{"formula": "a-La–Si–Ti–O (22.2 at.% La, 13 at.% Si, 1.9 at.% Ti and 63 at.% O)", "xc": "an ML model of a learned potential", "mass density [g/cc]": 5.0}
{"formula": "amorphous Al54La40As6 oxide", "xc": "an ML model of a learned potential", "mass density [g/cc]": 4.5}
{"formula": "a-Si–Sc–Ta–O (15 at.% Si, 9.3 at.% Sc, 9 at.% Ta and 66.6 at.% O)", "xc": "an ML model of a learned potential", "mass density [g/cc]": 4.1}
{"formula": "amorphous Te10Se90", "xc": "an ML model of a learned potential", "mass density [g/cc]": 4.3}
{"formula": "amorphous Y34Si33Al33 oxide", "xc": "an ML model of a learned potential", "mass density [g/cc]": 3.5}
{"formula": "a-SiSbTeSe (atomic ratio Si:Sb:Te:Se = 16:29:19:36)", "xc": "an ML model of a learned potential", "mass density [g/cc]": 4.6}
{"formula": "amorphous Si46La45Y9 oxynitride with 20% N", "xc": "an ML model of a learned potential", "mass density [g/cc]": 4.8}
{"formula": "amorphous Sb84Sr9Ti7 oxynitride with 24% N", "xc": "an ML model of a learned potential", "mass density [g/cc]": 5.0}
{"formula": "a-Si–Y–Mg–O (21.3 at.% Si, 12.7 at.% Y, 2.2 at.% Mg and 63.8 at.% O)", "xc": "an ML model of a learned potential", "mass density [g/cc]": 3.4}
{"formula": "a-GeTeS (atomic ratio Ge:Te:S = 21:7:72)", "xc": "an ML model of a learned potential", "mass density [g/cc]": 2.6}
{"formula": "amorphous As81Al16Sc3 oxide", "xc": "an ML model of a learned potential", "mass density [g/cc]": 3.4}
{"formula": "amorphous Sb22Se61Te17", "xc": "an ML model of a learned potential", "mass density [g/cc]": 5.1}